Surrogate-model predictions

Q: What does ML-estimated hybrid DFT (HSE06) give for the N_Si-Fe_i associate in Si?
A: The pair binding energy (neutral pair from neutral constituents, positive means attraction) is 1.31 eV.